Estimated by a model fitted to DFT

With ML-HSE06, we obtain for the Nb_Al–N_i complex in AlN (remark: shallow levels aren't counted) a (3+/2+) CTL above the VBM of 0.14 eV.

With surrogate HSE06, we obtain for a nitrogen-site vacancy paired with vanadium in an interstitial position in GaN (remark: shallow levels aren't counted) a (4+/3+) CTL above the VBM of 0.37 eV.

Calculations on the Sr_Al–Cl_i complex in alpha-Al2O3 (R-3c) with surrogate HSE06 (remark: shallow levels aren't counted) yield a (3+/2+) CTL above the VBM of 0.13 eV.

Calculations on the C_Zr–Ta_Zr complex in monoclinic ZrO2 with ML-predicted HSE06 (remark: shallow levels aren't counted) yield a (3−/4−) CTL above the VBM of 4.91 eV.

With ML-predicted HSE06, we obtain for Au on C's site next to interstitial N in 4H-SiC (P63mc) (remark: shallow levels aren't counted) a (0/−) CTL above the VBM of 1.82 eV.

With ML-estimated HSE06, we obtain for the V_O–N_i complex in monoclinic HfO2 (P2_1/c) (remark: shallow levels aren't counted) a (3+/+) CTL above the VBM of 1.59 eV.

Calculations on the Ta_Ge–N_i complex in rutile GeO2 with ML-predicted HSE06 (remark: shallow levels aren't counted) yield a (+/0) CTL above the VBM of 1.87 eV.

Calculations on Sr on Zr's site next to interstitial Hf in HfZrO4 (Pc) (an ordered alloy) with estimated HSE06 (remark: shallow levels aren't counted) yield a (0/−) CTL above the VBM of 4.74 eV.

With estimated HSE06, we obtain for the O_Sn–P_Sn complex in rutile SnO2 (remark: shallow levels aren't counted) a (3+/2+) CTL above the VBM of 0.65 eV.

Calculations on the Pd_Si–Te_Si complex in Si with estimated HSE06 (remark: shallow levels aren't counted) yield a (2+/+) CTL above the VBM of 0.25 eV.

With ML-HSE06, we obtain for the Cu_i–O_i complex in sinoite (Si2N2O) (remark: shallow levels aren't counted) a (2+/+) CTL above the VBM of 0.48 eV.

Calculations on the Al_Ga–Si_As complex in GaAs with ML-estimated HSE06 (remark: shallow levels aren't counted) yield a (0/−) CTL above the VBM of 0.01 eV.